All values below are estimates from a machine-learned model of what the named method would give, not calculations or measurements. Some random noise has been added.

For Ca occupying one Y site adjacent to a vacancy on the O sublattice in bixbyite Y2O3, we find the estimated HSE06 binding energy (drop in energy from two distant neutral defects to one neutral pair) to be about 4.6 eV.
For an interstitial Hf atom at the plane of contact between amorphous Hf0.5Zr0.5O1.45N0.36 and Si(001) (remark: an idealized interface; a learned potential made the glass), the estimated r2SCAN interfacial dopant segregation energy is -4.2 eV.
For the interfacial work of separation (both surfaces relaxed, impurity retained by the one that binds it more strongly) of Ir(111) in contact with HfO2(101) (tetragonal zirconia structure) across an interface containing 0.14 ML of Mn (remark: not checked against measurements), estimated r2SCAN yields 0.8 J/m².
For the Cl_i defect as a nearest neighbour of an extra O atom between lattice sites in silicon, the binding energy (neutral pair relative to its separate neutral parts, positive if bound) at the estimated HSE06 level of theory is about 0.72 eV.
In this work, the pairwise binding energy for SiGe (F-43m) with substitutional Ba on the Si site sitting right next to Be substituting for Ge (remark: all defects neutral) at the estimated HSE06 level is 1.5 eV.
We consider the nearest-neighbour pair of a single Al adatom and Mn at a site normally held by Mo in monolayer MoSe2, for which the estimated HSE06 binding energy (separated minus paired, all defects neutral) is 1.5 eV.
The estimated HSE06 neutral-pair binding energy for 4H-SiC with Co on the Si sublattice sitting right next to H on the C sublattice is about 2.3 eV.
This section concerns an extra Zn atom between lattice sites at the interface of Si(111) with an overlayer of CoSi (FeSi type) (remark: an idealized interface), whose minimum segregation energy (interface minus semiconductor interior, at the most favourable site) in estimated r2SCAN is about -2.2 eV.
